Estimates from a network trained on simulations for known or invented materials (not calculations):

Y2TiO5 (Pnma), Br on O's site by ML-r2SCAN with HSE06 band edges (remark: further charges may be stable) => transition level above valence band (+1/0) 4.24 eV
NbZr10Si10 (P4/mmm, no. 123) by ML-r2SCAN => shear modulus 89 GPa
PdGa3 (Pnma), (101) surface by ML-RPBE => adsorption energy of H by RPBE 0.22 eV
Cu2ZnGeSe4(101)/BaPdS2(010) heterostructure, fit 2 by ML-r2SCAN+rVV10 with HSE06 band edges => valence offset (film less substrate) 0.28 eV
Nb3Ga2/BAs(110) Schottky contact by ML-r2SCAN => interface energy 1.33 J/m²
MoO2Cl2 (molybdenum(VI) dichloride dioxide) (Cc, no. 9) by ML-r2SCAN+rVV10 => hole mass 3.5 m_e
non-crystalline Si0.46Ta0.34Ti0.2OxNy (N/(N+O) = 0.27) by ML-r2SCAN (remark: a learned potential made the glass) => predicted gap with tail states 2.26 eV
VAgRb2S4 (Fddd, no. 70) by ML-r2SCAN+rVV10 => shear modulus 8.9 GPa
ZrO(CO3) (Pbca), neutral Zr vacancy, Zr-rich by ML-r2SCAN => formation energy 16.11 eV
TcCs2IBr5 (I4mm, no. 107) by ML-r2SCAN+rVV10 => hole mass 1.79 m_e
AgGaS2(110)/Ba2NF(10-14) heterostructure by ML-r2SCAN+rVV10 with HSE06 band edges => valence offset (film less substrate) -0.89 eV
AlMnF5 (Cmcm, no. 63) by ML-r2SCAN+U and HSE06 => static dielectric constant 7.3
AlMo/ZrO2 by ML-r2SCAN (remark: a learned potential made the glass) => unrelaxed work of separation 2.27 J/m²
RhMo2B2 (Pnnm, no. 58), (010) facet by ML-r2SCAN => surface energy 2.86 J/m²
ZrNi2Ga/O-terminated diamond(110) Schottky contact by ML-r2SCAN => interface energy -2.05 J/m²
Al2Ca3N4 (Pnna, no. 52), Mg substitutional on Al (MgAl) by ML-HSE06 (remark: further charges may be stable) => transition level above valence band (0/-1) 0.59 eV
InW5Ge (P4/mmm, no. 123), (112) facet by ML-RPBE => adsorption energy of CH3 by RPBE 0.11 eV
Pb(111)/trigonal La2O3(01-11) by ML-r2SCAN+rVV10 with HSE06 band edges (remark: this method failed a lab check) => electron barrier 2.12 eV
Ru5Si3 (P4/mmm, no. 123) by ML-r2SCAN => phonon-limited resistivity at 300 K 24.9 μΩ cm
Fe3Si on AlGaN2(10-10) by ML-r2SCAN => interface energy 2.78 J/m²
non-crystalline Y0.32Al0.29Ti0.21Hf0.18O1.695 by ML-r2SCAN (remark: a learned potential made the glass) => static dielectric constant 17.6
Ga13Rb3As10 (Pm-3, no. 200) by ML-HSE06 => predicted band gap 0.33 eV
YSc5Ca2 (I4/mmm, no. 139) by ML-r2SCAN => plasma frequency 1.85 eV
MnZr3Si2N (Fd-3m, no. 227) by ML-r2SCAN => predicted band gap 0.00 eV
Sr5Te2Se2S (Pc), Te and S on each other's sites, charge: 0 by ML-r2SCAN+rVV10 => energy to exchange two nearby atoms -0.07 eV
P21/m HfS3(001) on I-42d CuInS2(110) by ML-r2SCAN+rVV10 with HSE06 band edges => valence offset (film less substrate) -1.07 eV
amorphous Ni87Y9Mg4 oxynitride with 22% N by ML-r2SCAN+rVV10 (remark: a learned potential made the glass) => formation energy -1.24 eV/atom
BiHgZnSb (R3m, no. 160), (11-20) facet by ML-r2SCAN+rVV10 => surface energy 0.41 J/m²
Ga2Cu2Er (I4/mmm, no. 139) by ML-r2SCAN => plasma frequency 6.38 eV
CaSrSi (Pnma, no. 62), La substitutional on Ca (LaCa) by ML-HSE06 (remark: further charges may be stable) => transition level above valence band (+1/0) 0.83 eV
BaCuTeF (P-1), Cd on Cu's site by ML-HSE06 (remark: further charges may be stable) => transition level above valence band (0/-1) 1.62 eV
Ir(100) on Mo(110) by ML-r2SCAN+rVV10 (remark: this method failed a lab check) => work of separation 6.57 J/m²